formula, symmetry, theory, refractive index at 589 nm
orthorhombic LiGaSe2 (lithium gallium selenide), "Pmc2_1, No. 26", ML-r2SCAN+rVV10 shifted to the HSE06 gap, 2.48
monoclinic OsAsS, "P2_1/c, No. 14", ML-r2SCAN shifted to the HSE06 gap, 4.54
trigonal KW3Te3Cl4, "P-31c, No. 163", ML-r2SCAN+U+rVV10 shifted to the HSE06 gap, 3.20
C10H19BrO, P21/c, ML-r2SCAN+rVV10 shifted to the HSE06 gap, 1.64
rhombohedral Lu2GeBr2, "R-3m, No. 166", ML-r2SCAN+rVV10 shifted to the HSE06 gap, 2.65
orthorhombic MgMnFeAgI8, "Cmc2_1, No. 36", ML-r2SCAN+U shifted to the HSE06 gap, 2.48
trigonal Cs2WSe4, "P321, No. 150", ML-r2SCAN+rVV10 shifted to the HSE06 gap, 2.73
SnPb5S6, C2/m, ML-r2SCAN+rVV10 shifted to the HSE06 gap, 4.82
monoclinic Ga3AlN4, "Cm, No. 8", ML-r2SCAN shifted to the HSE06 gap, 2.21
monoclinic Li2AgLaBr6, "C2, No. 5", ML-r2SCAN shifted to the HSE06 gap with spin–orbit coupling, 1.90
tetragonal ScFeO3, "P4mm, No. 99", ML-r2SCAN+U shifted to the HSE06 gap, 2.18
monoclinic TaTi2F7, "C2/m, No. 12", ML-r2SCAN+U shifted to the HSE06 gap, 1.90